crystal, space group, case, method, remark, result
amorphous Ti51Si40Ta9 oxynitride with 22% N, -, -, an ML model of a learned potential, -, mass per unit volume 3.90 g/cm3
monoclinic CdAg2SiTeS3, Cm, Al_Si defect, "an ML model of the study of a defect (r²SCAN, against HSE06's band edges)", further charges may be stable, ΔE_f of the defect at midgap under optimal growth conditions for its formation 0.15 eV
(1 1 0) tetragonal Ru2GaTa surface, P4/mmm, -, an ML model of the study of adsorption in HSE06+D4 (starting from r²SCAN's structures), -, adsorption energy of hydrogen from HSE06 with the D4 dispersion correction -0.91 eV
Al, Fm-3m, dilute Zn solute, ML-r2SCAN meta-GGA, -, heat of solution ΔH_sol from the pure element 0.18 eV
Cd on GaAs(001), -, -, ML-r2SCAN meta-GGA, -, interfacial energy 0.58 J/m²
(1 0 0) tetragonal VSe2O6 surface, P4cc, -, ML-r²SCAN+U, -, E_surf 0.45 J/m²
trigonal Fe2MnK3SbCl13, P3m1, -, ML-HSE06 hybrid DFT, -, estimated band gap 2.14 eV
orthorhombic Co3Sc6Sb4Te2, Cmcm, -, ML-r2SCAN meta-GGA, -, estimated band gap 0.00 eV
triclinic Hg8CoAs7P8, P1, -, ML-HSE06 hybrid DFT, -, estimated band gap 0.06 eV
Sb2OSe2, C2/m, at 300 K, ML-r²SCAN+rVV10, -, lattice contribution to thermal conductivity in the isotopically pure limit 2.11 W/m·K
FeF3, P4/nmm, F vacancy, ML-DD-RSH-CAM, further charges may be stable, ε(-1/0) − E_v 7.51 eV
hexagonal Tl2Ga3As, P-62m, -, ML-r2SCAN meta-GGA, -, estimated band gap 0.00 eV